Estimates, from a fitted model

# ML-estimated fundamental gap [electron volts]; ML-estimated tensile modulus [GPa]
Sb6SnTe10, 0.32 47.2
As0.7In0.3GaCu2Te4, 0.79 54
Cs5Ta5S12 [P-4], 0.95 36.6
Sr3Ti2O5F2.8H1.2, 2.44 112
Al0.74In0.26P, 2.40 111
Bi0.22Sb1.78S3, 1.50 41.0
In0.87Ga0.13As [F-43m], 0.49 75
CsTb(MoO4)2, 3.72 51
Ca0.2Cd0.8O, 2.68 139
CsPF6, 10.03 15.0
Ba2NdAsO6, 4.51 168
YZn4Au0.15B2.85O10, 3.45 123
HgCr1.6In0.4S4, 1.23 77
DyAs2, 0.58 117
Na6Tl2Zn3Ge6S19, 2.73 37.1
Eu2Zn3P7, 0.96 93
HNi0.7Fe0.3ClO, 2.91 54
NdVCl5O16, 4.05 27.9
CsSn0.9Ge0.1Br3, 1.81 22.0
CsNdGeS4, 3.29 34.1
La1.2Bi0.8S3 [C2/m], 1.19 75
SnS0.01O0.99, 1.06 66
Eu0.8Ba0.2Sb4S7, 1.07 44.2
Ge0.16Mg0.84S, 3.49 115